A fitted model's guesses for possibly hypothetical materials (not first-principles results):

Calculations on the C_In defect in InAlN₂ [Pna2₁] with ML-r²SCAN, against HSE06's band edges yield an ionisation energy of the defect's deepest level with respect to the closer band edge of 0.59 eV.